Estimates for ideal, clean interfaces

With ML-r2SCAN+rVV10, we obtain for the orthorhombic V2C(111)/zinc-blende ZnTe(110) interface (remark: this method failed a lab check: work of separation) a work of separation of 1.96 J/m².